Surrogate-model predictions

rhombohedral KLaO$_2$(10$\bar{1}$4) covered by cubic V$_3$Sn(100) by ML-r2SCAN+rVV10 (remark: this method failed a lab check: work of separation) => ideal work of separation 1.4 J/m2
P6222 TaGe2(10-10) on Cmc21 Si2N2O(110) by ML-r2SCAN+rVV10 (remark: this method failed a lab check: work of separation) => ideal work of separation 2.3 J/m2
hexagonal BaAgP(0001) covered by trigonal CaMg$_2$As$_2$(10$\bar{1}$1) by ML-r2SCAN+rVV10 => ideal work of separation 0.7 J/m2
tetragonal BaTiO$_3$(100) covered by rhombohedral CaGa$_2$As$_2$(10$\bar{1}$4) by ML-r2SCAN+rVV10 => ideal work of separation 1.2 J/m2
film of In(101) on Pb-terminated PbTiO$_3$(100) (tetragonal perovskite type) by ML-r2SCAN+rVV10 (remark: this method failed a lab check: a work of adhesion's change between two substrates) => ideal work of separation 0.5 J/m2
tetragonal ZrH$_2$(101) covered by cubic TiIr$_3$(100) by ML-r2SCAN+rVV10 => ideal work of separation 4 J/m2
cubic LaPt$_2$(111) covered by hexagonal Ti$_2$InN(0001) by ML-r2SCAN+rVV10 => ideal work of separation 3.4 J/m2
W(110) on Al2SiO5(101) (andalusite structure) by ML-r2SCAN+rVV10 (remark: this method failed a lab check: a work of adhesion's change between two substrates) => ideal work of separation 1.4 J/m2
NaCl-type ThGe(100) covered by cubic LuPd(100) by ML-r2SCAN+rVV10 => ideal work of separation 2.2 J/m2
cubic SiGe(110) covered by hexagonal Hf(0001) by ML-r2SCAN+rVV10 (remark: this method failed a lab check: work of separation) => ideal work of separation 3.5 J/m2
tetragonal Sn(110) covered by bcc Na(110) by ML-r2SCAN+rVV10 => ideal work of separation 1 J/m2
tetragonal La$_2$O$_2$Te(101) covered by cubic TaC(100) by ML-r2SCAN+rVV10 (remark: this method failed a lab check: work of separation) => ideal work of separation 0.7 J/m2
cubic RbCl(100) covered by tetragonal BAsO$_4$(100) by ML-r2SCAN+rVV10 => ideal work of separation 0.2 J/m2
P-62m SrAs(10-10) on R-3m NaInSe2(10-14) by ML-r2SCAN+rVV10 => ideal work of separation 1 J/m2
I4/mcm Zr2Si(001) on Pm-3m NbRh3(110) by ML-r2SCAN+rVV10 => ideal work of separation 4.9 J/m2
R-3m KLaTe2(01-12) on Pnnm RuSb2(010) by ML-r2SCAN+rVV10 => ideal work of separation 0.6 J/m2